Compound, Space group, Case, Theory, Remark, E_vac − E_VBM [eV]
BiZnBS4(201) slab, P4/nnc, -, ML-r2SCAN+rVV10, -, 5.83
GaO2Br2(100) slab, C2/m, -, ML-r2SCAN+rVV10, -, 6.78
Ba2Na2Sr2MgNb2O11, P-1, (10-1) surface, ML-DFT-r2SCAN, -, 4.13
CuVMoO6(001) slab, P-1, -, ML-r2SCAN+U+rVV10, -, 6.56
K2NiMn3O8(100) slab, P4332, -, ML-DFT-r2SCAN, -, 3.08
SnClF3(110) slab, Cmc21, -, ML-r2SCAN+rVV10, -, 9.29
CsSb(SeO4)2, P-3, (10-10) surface, ML-r2SCAN+rVV10, -, 7.04
Sr3CdMo6O16(0001) slab, R-3m, -, ML-DFT-r2SCAN, -, 3.63
YAl4N5(20-1) slab, P21, -, ML-DFT-r2SCAN, -, 4.34
Ba8N2S5(10-1) slab, P21/c, -, ML-DFT-r2SCAN, -, 2.81
K4CdTe3(010) slab, Imm2, -, ML-r2SCAN+rVV10, -, 3.65
Cs2K4Mo3O12(20-1) slab, C2/m, -, ML-DFT-r2SCAN, -, 5.44
Sr2CuO2F(012) slab, P21/m, -, ML-DFT-r2SCAN, -, 3.72
SmTaO4, P2/c, (010) surface, ML-DFT-r2SCAN, 4f levels left out, 7.69
BiCuTiO4(100) slab, Cmmm, -, ML-r2SCAN+rVV10, -, 4.52
BaSrVF7(10-2) slab, P21/c, -, ML-r2SCAN+rVV10, -, 4.63
Tl2SrZrSe4, C2/c, (100) surface, ML-r2SCAN+rVV10, -, 4.44
AsOF(100) slab, P212121, -, ML-r2SCAN+rVV10, -, 6.80
Sc2AlRhO6(21-1) slab, P21/c, -, ML-DFT-r2SCAN, -, 5.51
Mn3N4(100) slab, Pnma, -, ML-r2SCAN+rVV10, -, 5.08
Ac4Bi3SbS4(100) slab, P2/c, -, ML-DFT-r2SCAN, -, 4.24
TiO(SO3), I-4, (112) surface, ML-r2SCAN+U+rVV10, -, 7.48
Ba2CaHf2Zr4O18(-132) slab, P1, -, ML-DFT-r2SCAN, -, 5.34
TlCu7Se2S2, P4/n, (111) surface, ML-r2SCAN+rVV10, -, 4.62
Sc2HfO5, P21/m, (001) surface, ML-DFT-r2SCAN, -, 6.69
Na4Cu2Te2S, Cmcm, (001) surface, ML-DFT-r2SCAN, -, 3.94
ZnGa4Se5(10-13) slab, P-3m1, -, ML-DFT-r2SCAN, -, 5.61
ZrOTe(001) slab, P4/nmm, -, ML-DFT-r2SCAN, -, 5.44
MgO(100) slab, P42/mnm, -, ML-DFT-r2SCAN, -, 5.79
LiBa2VRe2Se12(11-1) slab, C2/c, -, ML-DFT-r2SCAN, -, 5.21
Pb4Zr3TiO12(11-1) slab, P1, -, ML-r2SCAN+rVV10, -, 5.62
Ca2SeBr2(0001) slab, P-3m1, -, ML-r2SCAN+rVV10, -, 7.02